All values below are estimates from a machine-learned model of what the named method would give, not calculations or measurements. Some random noise has been added.

What does ML-estimated HSE06 give for the pairwise binding energy of monolayer WS2 containing the La-on-W substitution and an empty S lattice site as nearest neighbours (remark: all defects neutral)? 1.7 eV.
ML-estimated HSE06 predicts the binding energy (drop in energy from two distant neutral defects to one neutral pair) for the 1NN complex of a single Fe atom replacing N with the C_Si substitutional defect in orthorhombic Si2N2O to be 2.7 eV.
Checked the ML-estimated HSE06 pairing energy (isolated neutral defects minus neutral pair, positive if bound) for a vacancy left by a missing Se atom in the first coordination shell of a single Cr adatom in monolayer WSe2 and got 2.01 eV.
For the neutral binding energy (referenced to the two isolated neutral defects, positive if pairing is favoured) of H on the As sublattice immediately neighbouring substitutional Pd on the Ga site in GaAs, ML-estimated HSE06 yields about 1.4 eV.
According to ML-estimated HSE06, the defect binding energy (pair and separate parts all uncharged, positive means bound) for In0.5Ga0.5As, with In and Ga in alternate (001) planes (the real alloy is mostly random) containing an extra Fe atom between lattice sites and interstitial Al as nearest neighbours equals 1.47 eV.
With exchange and correlation described by ML-estimated HSE06, the neutral-pair binding energy for the nearest-neighbour configuration of a single Au interstitial and Bi at a site normally held by O in GeO2 (P42/mnm) is 0.96 eV.
Applied to zinc-blende GaSb with the As_Sb substitutional defect sitting right next to one H atom in place of a host Sb atom, ML-estimated HSE06 gives the neutral-state binding energy as about 0.5 eV.
Our ML-estimated HSE06 estimate of the pair binding strength (energy by which the neutral pair lies below its separate neutral constituents) for an interstitial Ru atom and a single Au interstitial in adjacent positions in the BAs lattice is 1.30 eV.
Based on ML-estimated HSE06, the association energy (energy released on pairing, with all species neutral) for the first-neighbour pair formed by a single vanadium atom replacing Te and the Na-on-Te substitution in monolayer MoTe2 is estimated at 0.8 eV.
Next is a single Ba atom replacing Al in the first coordination shell of an extra Co atom between lattice sites in rhombohedral LaAlO3, where ML-estimated HSE06 puts the association energy (energy released on pairing, with all species neutral) at 4.4 eV.
For the nearest-neighbour configuration of interstitial Nb and the S-on-O substitution in monoclinic ZrO2, the ML-estimated HSE06 pair binding strength (energy by which the neutral pair lies below its separate neutral constituents) is about 0.93 eV.
ML-estimated HSE06 predicts the defect binding energy (pair and separate parts all uncharged, positive means bound) for monoclinic HfO2 containing F occupying one O site and interstitial B as nearest neighbours to be about -0.2 eV.
